CoHfO8Ta2 [No. 65] by ML-r2SCAN+U, with HSE06's ε∞ → total (electronic + ionic) dielectric constant 40.5